Surrogate-model predictions

4H-SiC, Vac_Si-mediated Cu_Si diffusion, q=-2 | ML-estimated DFT-r2SCAN | migration barrier 3.25 eV